Read every value below as a machine-learned estimate of what the stated method would give, not as a calculation or measurement. Some random noise has been added.

Note that the ML-predicted HSE06 neutral-pair binding energy (positive when the pair is more stable than its separate neutral parts) for vanadium at an interstitial site next to P at a site normally held by Si in silicon is 1.00 eV.
The ML-predicted HSE06 prediction for the binding energy (cost of moving the two defects far apart, all species neutral) of the nearest-neighbour pair of substitutional Pd on the Si site and an interstitial Au atom in Si is 2.38 eV.
In the case of a complex of one vacancy and one N and two Al on adjoining lattice sites in silicon (remark: all defects neutral), the cumulative binding energy from ML-predicted HSE06 is 4.56 eV.
If ML-predicted HSE06 is used for the vacancy-dopant cluster Se2V in silicon after capturing one W atom in an interstitial position (remark: all defects neutral), the resulting incremental interstitial binding energy is 2.3 eV.
The ML-predicted HSE06 prediction for the pair binding energy of a substitutional Al atom in the first coordination shell of a single Ga atom replacing Ge in Ge (remark: all defects neutral) is -0.2 eV.
Our ML-predicted HSE06 estimate of the incremental interstitial binding energy for a vacancy with two Mg on neighbouring lattice sites in silicon after capturing vanadium at an interstitial site (remark: all defects neutral) is 1.8 eV.
ML-predicted HSE06 | an extra Ru atom between lattice sites bound to a vacancy whose nearest neighbours include one Se in Ge (Fd-3m) (remark: all defects neutral) | incremental interstitial binding energy | about 3.30 eV
For a system consisting of Hf at a site normally held by Ge immediately neighbouring the In-on-Ge substitution in SiGe, ordered as zinc blende (the real alloy is random), the ML-predicted HSE06 neutral-state binding energy is about 0.2 eV.
When an extra Mo atom between lattice sites next to one B atom in an interstitial position in germanium (remark: all defects neutral) is treated with ML-predicted HSE06, the pairwise binding energy is 2.0 eV.
The entry for germanium containing the Mn_i defect attached to a single Be4V defect records the ML-predicted HSE06 incremental binding energy (separate cluster and interstitial minus the combined complex, all neutral) as 2.4 eV.
ML-predicted HSE06 puts the defect-pair binding energy for SiGe, ordered as zinc blende (the real alloy is random) containing F at a site normally held by Ge and Pt occupying one Ge site as nearest neighbours (remark: all defects neutral) at 1.2 eV.
Within ML-predicted HSE06, the binding energy (drop in energy from two distant neutral defects to one neutral pair) for In occupying one Si site in the first coordination shell of one Y atom in place of a host Ge atom in SiGe, ordered as zinc blende (the real alloy is random) comes to about 0.5 eV.
Question: For a defect pair in silicon with a single B atom replacing Si next to the Hf_Si substitutional defect, what is the binding energy (cost of moving the two defects far apart, all species neutral) in ML-predicted HSE06? Answer: about 1.02 eV.
Our ML-predicted HSE06 estimate of the interstitial binding energy (relative to the existing neutral cluster and a distant neutral interstitial, positive if bound) for Ge containing a single Co interstitial attached to the In4V complex is 1.6 eV.
